- GaAuSiO4 (R3c): ML-r²SCAN static dielectric constant κ 4.84
- Ca2SeBr2 (P-3m1): ML-HSEsol static dielectric constant κ 7.3
- YTl9Te6 (I4/m): ML-r²SCAN+rVV10 and PBEsol static dielectric constant κ 55.1
- BeSi2S4 (Ibam): ML-HSEsol static dielectric constant κ 6.07
- VCsN2 (Fd-3m): ML-r²SCAN static dielectric constant κ 28.9
- ordered GeTe0.5S0.5 (R3m): ML-r²SCAN and r²SCAN+rVV10 static dielectric constant κ 18.7
- VTlFr2F6 (R-3m): ML-r²SCAN+U and HSE06 static dielectric constant κ 11.0
- CdCu2SiSeS3 (Cm): ML-r²SCAN static dielectric constant κ 9.8
- Ca9As2Se6 (Cmcm): ML-r²SCAN+rVV10 and PBEsol+U static dielectric constant κ 14.0
- MnRhNb2O8 (C2/c): ML-HSE static dielectric constant κ 24.1
- CdAg2SiSe4 (Fmm2): ML-r²SCAN and r²SCAN+rVV10 static dielectric constant κ 10.1
- MnCaSrTe3 (Cmcm): ML-r²SCAN+rVV10 and PBEsol+U static dielectric constant κ 12.8
- ScGaTeO6 (P4/mmm): ML-r²SCAN static dielectric constant κ 14.7
- Na3P3Pb2Se4S6 (I-43m): ML-r²SCAN static dielectric constant κ 17.9
- C7H8ClNO (P21/c): ML-r²SCAN+rVV10, with HSE06's ε∞ static dielectric constant κ 4.11
- V4SrO11 (P6322): ML-r²SCAN static dielectric constant κ 29.9
- C28H26CuN4O10 (P-1): ML-r²SCAN and r²SCAN+rVV10 static dielectric constant κ 4.26
- NaCoNb4O4F16 (C2): ML-r²SCANh static dielectric constant κ 11.4
- Na2CaSb4O12 (P4/nbm): ML-r²SCAN static dielectric constant κ 11.3
- Bi3ScSr3Ba3P2 (Cmc21): ML-r²SCAN and r²SCAN+rVV10 static dielectric constant κ 17.2
- GaNaTe2 (Pna21): ML-r²SCAN static dielectric constant κ 8.8
- C14H18I2N2 (P21/c): ML-r²SCAN static dielectric constant κ 4.50
- Al2Sm2BaO7 (I4/mmm): ML-r²SCAN static dielectric constant κ 19.9
- CoGeAsO6 (C2/c): ML-r²SCAN+U, with HSE06's ε∞ static dielectric constant κ 15.9
- Ru2Ca2O7 (Ima2): ML-r²SCAN, with HSE06's ε∞ static dielectric constant κ 36.9
- Ag2CdSnSe4 (P-42m): ML-r²SCAN static dielectric constant κ 12.5
- TiLi4Se4 (Pm): ML-r²SCAN static dielectric constant κ 7.9
- Li4Mg6Sn3Ge (P21/c): ML-r²SCANh static dielectric constant κ 24.0
- Y2LiGeN3 (P21/c): ML-r²SCAN static dielectric constant κ 20.5
- Hf3GeO8 (I-42m): ML-HSE static dielectric constant κ 23.2
- europium(III) vanadate (EuVO4) (I41/amd): ML-r²SCAN and HSE06 static dielectric constant κ 12.1
- ordered K0.5Li0.5FeSi2O6 (C2/m): ML-r²SCAN+U and HSE06 static dielectric constant κ 8.1